Rough figures, taken from calculations and perturbed at random

{"compound": "hafnium(IV) oxide", "space_group": "Pca2_1", "system": "complex formed by a nitrogen-on-oxygen substitution and a magnesium-on-hafnium substitution", "method": "approximate hybrid DFT (HSE06)", "binding energy for (Mg_{Hf}–N_{O})′′′ from Mg_{Hf}′′ + N_{O}′ (isolated defects minus complex) [eV]": -0.44}